Estimates for ideal, clean interfaces

According to ML-estimated r²SCAN+rVV10, Fm-3m LaTe(100) on Fd-3m Si(110) (remark: this method failed a lab check: work of separation) has a work of separation W_sep of 1.68 J m⁻².
According to ML-estimated r²SCAN+rVV10, Pnma PtGe(001) on Pbcn FeAl3Si2(001) has a work of separation W_sep of 2.76 J m⁻².